Estimates for ideal, clean interfaces

Formula  Functional  Remark  Work of separation [J/m²]
Pm-3m HfIr3(100) on R-3 La4Ti3O12(10-14)  ML-predicted r²SCAN+rVV10  this method failed a lab check: work of separation  1.8
orthorhombic CuTe(001)/hexagonal YB2(10-10) junction  ML-predicted r²SCAN+rVV10  -  1.84
F-43m GaAs(100) on P-4m2 Si3Ge(110) [diamond structure (100)]  ML-predicted r²SCAN+rVV10  -  3.2
cubic Co2MnGe(100)/cubic SrF2(110) junction  ML-predicted r²SCAN+rVV10  this method failed a lab check: work of separation  0.74
tetragonal CoPt(100)/tetragonal PdS(101) junction  ML-predicted r²SCAN+rVV10  this method failed a lab check: work of separation  2.59
cubic Co2MnSi(110)/cubic PtSn2(110) junction  ML-predicted r²SCAN+rVV10  -  2.46
cubic Mg2Sn(111)/cubic CdTe(111)A junction  ML-predicted r²SCAN+rVV10  -  0.93
TiSi2(001) [Fddd]/cubic Al(111) junction  ML-predicted r²SCAN+rVV10  -  2.86